Every entry in this file is a machine-learned estimate of what the listed functional would return, not a calculated or measured result. Some random noise has been added.

The ML-r²SCAN+rVV10 value of the relaxed film-substrate work of separation for Si-terminated Ti3SiC2(0001) covered first with 2.2 atoms/nm² of aluminum and then with NiAl(110) (remark: this method has passed no lab check, and failed one on pairs that react) is about 2.9 J/m^2.
Using ML-r²SCAN+rVV10, we find that the separation energy per unit area (after relaxation, impurity kept on the side that minimizes the energy) for Zn(0001) in contact with Al-terminated Ti2AlC(0001) across an interface containing 5.3 atoms/nm² of hydrogen (remark: this method has passed no lab check, and failed one on pairs that react) is 1.4 J/m^2.
ML-DFT (r2SCAN) segregation energy per dopant atom for an extra chromium atom between lattice sites sitting between the Au film and the SiGe(001) surface (remark: an idealized interface): -1.1 eV.
Here the work of separation for Ru(0001)/LaAlO3(10-10) with boron at a coverage of 0.38 ML between film and substrate (remark: not checked against measurements) is given by ML-DFT (r2SCAN) as 1.8 J/m^2.
The E_bind for neutral defects (positive = bound) for a pair made of bromine replacing arsenic and hydrogen replacing arsenic in CuAu-type GaInAs2 (alloy in an ordered configuration), according to ML-hybrid DFT (HSE06), is 1.1 eV.
For the interface segregation energy (lowest-energy interface site minus semiconductor bulk site) of an extra tantalum atom between lattice sites where Ga2O3 meets Si(001) (remark: an idealized interface; a learned potential made the glass), ML-DFT (r2SCAN) yields -0.2 eV.
In ML-hybrid DFT (HSE06), the pair binding energy (neutral defects, > 0 is attractive) associated with a complex of Ca at a substitutional site and Ni at a substitutional site (Ca_Ge–Ni_Ge) in Ge (germanium) is about 1.8 eV.
The ML-hybrid DFT (HSE06) value of the pair binding energy for neutral defects (energy cost of separating the pair) for Hf in an interstitial position next to vanadium in an interstitial position in θ-Al₂O₃ is about 0.97 eV.
Q: What is the ML-DFT (r2SCAN) interface segregation energy (referenced to the dopant inside the semiconductor, negative if the best interface site attracts it) for an extra nickel atom between lattice sites at the interface of LaZn (relaxed from COD 9008827) on Si(001) (remark: an idealized interface)? A: about -1.8 eV.
The segregation energy (negative when the best interface site is more stable than a site inside the semiconductor) that ML-DFT (r2SCAN) assigns to an interface between Ti and SiGe(001) containing a single zinc interstitial (remark: an idealized interface) is about -2.7 eV.
The best-site segregation energy for phosphorus on the Si sublattice at the La/Si(111) interface (remark: an idealized interface), according to ML-DFT (r2SCAN), is -0.8 eV.
Result for the Al_i–Al_i pair in α-germanium, ML-hybrid DFT (HSE06) level, binding energy for neutral defects (positive if bound): 1.51 eV.
Checked the ML-DFT (r2SCAN) interfacial work of separation (both surfaces relaxed, impurity retained by the one that binds it more strongly) for the Rh(111)/MoN(10-11) boundary decorated with magnesium at 2/3 monolayer coverage (remark: not checked against measurements) and got about 2.2 J/m^2.
As for the RuAl(110)/NbB(111) junction incorporating carbon at 1/3 monolayer coverage (remark: this method has passed no lab check, and failed one on pairs that react), the relaxed adhesion energy (work per area to split the interface, minimized over which surface keeps the impurity) with ML-r²SCAN+rVV10 comes out at 3.9 J/m^2.
